Estimated by a model fitted to DFT

Formula & Functional & Remark & Work of separation [J/m^2] \\
\hline
Pm-3m ThRh3(111)/P-6m2 NbN(10-11) stack & ML-predicted r²SCAN+rVV10 & - & 3.85 \\
P-3m1 Ba5Ta4O15(0001)/Fm-3m SrCl2(111) stack & ML-predicted r²SCAN+rVV10 & - & 0.26 \\
I-4 ZnGa2Se4(001) on Fd-3m Ge(100) & ML-predicted r²SCAN+rVV10 & - & 1.5 \\
I4/mmm TiGa3(101)/Pnma Ir3Si4(100) stack & ML-predicted r²SCAN+rVV10 & - & 2.95 \\
Pa-3 PdAs2(110) on Pbcn Rh2S3(001) & ML-predicted r²SCAN+rVV10 & this method failed a lab check: work of separation & 1.91 \\
I4/mcm Pt3Ge(112)/I4/mcm Cr5B3(001) stack & ML-predicted r²SCAN+rVV10 & - & 4.75 \\
Fd-3m ZnFe2O4(111)/C2/m MnPS3(001) stack & ML-predicted r²SCAN+rVV10 & - & 0.42 \\
Pnnm CuSe2(010)/P21/m ZrS3(001) stack & ML-predicted r²SCAN+rVV10 & this method failed a lab check: work of separation & 0.31 \\
Pn-3m SiC2N4(110)/P-4m2 AlGaAs2(100) [zincblende (110)] stack & ML-predicted r²SCAN+rVV10 & - & 0.9 \\
Im-3m Li(110) on P-4m2 InGaAs2(112) [zincblende (110)] & ML-predicted r²SCAN+rVV10 & this method failed a lab check: work of separation & 1.73 \\
P63/mmc NiSb(10-11)/F-43m GaSb(100) stack & ML-predicted r²SCAN+rVV10 & this method failed a lab check: work of separation & 1.71 \\
AgMg(110) on orthorhombic perovskite-structured LaGaO3(100) & ML-predicted r²SCAN+rVV10 & this method failed a lab check: a work of adhesion's change between two substrates & 1.36 \\
P63/mmc Ti2GaC(0001) on P21/m V2O5(001) & ML-predicted r²SCAN+rVV10 & this method failed a lab check: work of separation & 5.12 \\
I4/mmm Rb2HgO2(101)/P21/c ZrO2(110) stack & ML-predicted r²SCAN+rVV10 & - & 1.14 \\
F-43m HfPdSn(100)/R-3m LaCuO2(01-12) stack & ML-predicted r²SCAN+rVV10 & - & 1.57 \\
P4/mmm PdHg(111)/C2/m Zn2V2O7(110) stack & ML-predicted r²SCAN+rVV10 & this method failed a lab check: work of separation & 0.74 \\
R-3m Bi4Se3(0001)/I41/amd MoB(001) stack & ML-predicted r²SCAN+rVV10 & - & 1.25 \\
Fm-3m CaF2(110)/Fm-3m LiCl(100) stack & ML-predicted r²SCAN+rVV10 & - & 0.46 \\
P42/mnm MoO2(100)/Cmcm Pd3Te2(110) stack & ML-predicted r²SCAN+rVV10 & - & 0.62 \\
P-62m Pt2Ge(10-11)/Fm-3m CaO(100) stack & ML-predicted r²SCAN+rVV10 & this method failed a lab check: work of separation & 1.36 \\
Im-3m Na(110) on Cc Cu2SiS3(010) & ML-predicted r²SCAN+rVV10 & this method failed a lab check: work of separation & 1.19 \\
P63/mmc Ti(0001)/Fm-3m BaSe(100) stack & ML-predicted r²SCAN+rVV10 & this method failed a lab check: work of separation & 1.22 \\
P63/mmc WSe2(0001)/P-3m1 Ba3MgNb2O9(0001) stack & ML-predicted r²SCAN+rVV10 & - & 0.47 \\
Fm-3m Pt(100)/Pm-3m TbMg(111) stack & ML-predicted r²SCAN+rVV10 & - & 4.7 \\